- ZnSn₅Bi₃Sb₄ in P4/nmm, tetragonal: ML-r²SCAN+rVV10 incompressibility 53 GPa
- BaSrCaWO6 in P2/c: ML-r²SCAN modulus of elasticity in shear 60 GPa